Surrogate-model predictions

When S on the O sublattice immediately neighbouring one Li atom in an interstitial position in o-HfO2 (space group Pca21) is calculated with estimated HSE06, the neutral-state association energy is 0.27 eV.